Compound; Method; Remark; Formation energy per atom (E_form) [eV atom⁻¹]
glassy (TiO2)0.693(Nb2O5)0.235(Y2O3)0.072; ML-r2SCAN+rVV10; a learned potential made the glass; -3.19
glassy (SiO2)0.607(TiO2)0.346(La2O3)0.047; ML-r2SCAN+rVV10; a learned potential made the glass; -3.14
amorphous Ga20Sn20Te22S38; ML-r2SCAN+rVV10; a learned potential made the glass; -0.41
amorphous W50C17N19B14 at 2.284 g/cm³; ML-r2SCAN+rVV10; a learned potential made the glass; 0.16
amorphous Al72La21As7 oxynitride with 47% N; ML-r2SCAN+rVV10; a learned potential made the glass; -2.33
glassy Ga35Te24Se33S8; ML-r2SCAN+rVV10; a learned potential made the glass; -0.42
glassy Ge8Sb13Se23S56; ML-r2SCAN+rVV10; a learned potential made the glass; -0.08
glassy Ge23Se77; ML-r2SCAN+rVV10; a learned potential made the glass; -0.12